Properties predicted by machine learning for known or invented materials (not simulated directly):

Formula	Symmetry	Case	Functional	Remark	Result
monoclinic Rb2AsTe2	C2/m, monoclinic	(001) slab, from the bulk band edges	ML-HSE06	-	valence band maximum below the vacuum level 3.72 eV
rhombohedral CaNi(GeO3)2	R-3, rhombohedral	(01-12) slab, from the bulk band edges	ML-HSE06	-	valence band maximum below the vacuum level 7.99 eV
monoclinic La2NdCuIn2O9	P2/c, monoclinic	-	ML-HSE06	4f levels left out	predicted Eg 2.13 eV
tetragonal Ta11Ge10	I4/mmm, tetragonal	(110) slab	ML-r²SCAN	-	electron work function 4.61 eV
InAs0.3125P0.6875/CdS on InP(001)	-	-	ML-HSE06 + SOC	this method failed a lab check	barrier height for electrons going from the first layer to the second layer -0.05 eV
trigonal Ti5Al3N3	P3m1, trigonal	(0001) slab	ML-r²SCAN	-	E_surf 1.25 J/m2
BiCuW2O8	P-1	-	ML-HSE06	-	predicted Eg 2.36 eV
Zn5W4Mn	P4/mmm	W and Zn on each other's sites, charge: 0	ML-r²SCAN	-	formation energy of a close antisite pair 1.04 eV
orthorhombic Mg2H3F	Cmcm, orthorhombic	-	ML-r²SCAN	-	electron effective mass m* 0.58 m₀
interface between AgMg(110) and HfGeO4(001)	-	-	ML-r²SCAN+rVV10	this method failed a lab check	interfacial cleavage energy 1.23 J/m2
monoclinic In2CrF5	C2/m, monoclinic	-	ML-HSE06	-	high-frequency dielectric constant ε∞ 3.83
rhombohedral ordered Al2Cd0.5Hg0.5S4	R32, rhombohedral	-	ML-HSE06	-	predicted Eg 2.75 eV
amorphous Si64H36 at 1.720 g/cm³	-	-	ML-r²SCAN	a learned potential made the glass	static dielectric constant 9.0
orthorhombic Hf24Ge15Bi	Imm2, orthorhombic	-	ML-r²SCAN	-	bulk modulus K 140 GPa
tetragonal ZnZrN2	I4_1/amd, tetragonal	-	ML-r²SCAN+rVV10	-	E_form -1.07 eV/atom
monoclinic GaTaO2	P2_1/m, monoclinic	(001) slab	ML-RPBE	-	oxygen adsorption energy calculated with the RPBE functional -0.06 eV
hexagonal In5Ga5Sn	P-6m2, hexagonal	neutral In vacancy, In-rich regime	ML-r²SCAN	-	formation energy 0.29 eV
BaSr2Sn3Ge6Te12	Cmmm	-	ML-HSE06	-	high-frequency dielectric constant ε∞ 20.5
cubic Ti6Co2C	Fm-3m, cubic	(301) slab	ML-r²SCAN	-	E_surf 2.28 J/m2
MoIr7	P4/mmm	(112) surface	ML-r²SCAN	-	electron work function 5.37 eV
triclinic Zr15IrO32	P1, triclinic	-	ML-r²SCAN	-	shear modulus 86 GPa
rhombohedral Ta2V3Ni	R-3m, rhombohedral	(10-17) slab	ML-RPBE	-	E_surf 2.66 J/m2
monoclinic SiO2	C2/c, monoclinic	H interstitial	an ML model of the study of a defect (r²SCAN, against HSE06's band edges, with one trapped carrier's self-interaction removed)	further charges may be stable	mid-gap defect formation energy in the most favourable chemical-potential limit 1.96 eV
Ga2Te5(100) on top of PbZrO3(001)	-	-	ML-r²SCAN+rVV10 with HSE06 band edges	-	barrier height for holes going from the film to the substrate -0.23 eV